A fitted model's guesses for materials that may not exist.

ordered Ga0.5Al0.5As (space group I-42d), Zn_i defect, under the most favorable growth conditions for the defect
functional: ML-r2SCAN with HSE06 band edges
remark: further charges may be stable
formation energy with Fermi level in mid gap: 2.5 eV

Y2CuInSe5 (space group Cmc21), Cu vacancy, in the growth that favours it most
functional: ML-r2SCAN+rVV10 with HSE06 band edges
remark: further charges may be stable
formation energy with Fermi level in mid gap: 0.3 eV